Rough figures, taken from calculations and perturbed at random

zinc-blende GaAs, C on the As sublattice and Cu occupying one Ga site side by side | approximate HSE06 (remark: C_As–Cu_Ga(0) may not be converged) | complex binding energy for total charge 0 -0.04 eV
zircon-type HfSiO4, complex of B replacing a Si atom and P replacing a Si atom | approximate HSE06 | binding energy (Fermi level at the valence band's top) -0.52 eV
low quartz (SiO2), 1NN complex of P on the Si sublattice with N on the O sublattice | approximate HSE06 | equilibrium binding energy at the valence band's top -1.22 eV
2H-AlN, Hf occupying one Al site as a nearest neighbour of the Al monovacancy | approximate HSE06 (remark: v_Al can rearrange into a lower defect) | E_B (neutral) 4.16 eV